Ta9Nb12CoPd3Ru3 (space group P3m1) / ML-r²SCAN / unscreened plasma energy of free electrons 3.40 eV
La2Co5Ge2Ru5 (space group I4/mmm) / ML-r²SCAN / unscreened plasma energy of free electrons 2.70 eV
La9Al4Co2IrRh2 (space group P4/mmm) / ML-r²SCAN / unscreened plasma energy of free electrons 2.79 eV
Ca5MnPd4 (space group P4/mmm) / ML-r²SCAN / unscreened plasma energy of free electrons 3.66 eV